{"compound": "Y2Mg4Zn3In7Sn", "space_group": "P4mm", "method": "ML-r²SCAN", "plasma energy [eV]": 4.93}
{"compound": "PaV(PO4)2", "space_group": "P-3m1", "method": "ML-r²SCAN+U", "bulk modulus K [GPa]": 145}